Q: What does ML-r²SCAN+rVV10 give for Co(10-10)/ML ZrS3?
A: The unrelaxed work of separation W_sep is 3.3 J/m².

Q: What does ML-DFT-r2SCAN give for Ti2Ir3Al (Pma2)?
A: The E_form is -1.0 eV atom⁻¹.

Q: What does ML-r²SCAN+rVV10 give for Sr5CdO6 (strontium cadmium oxide) (C2)?
A: The shear elastic modulus is 56 GPa.

Task: estimate the ML-DFT-r2SCAN result for intermetallic ScNi4Ag (C2/m).
Answer: ωp 3.6 eV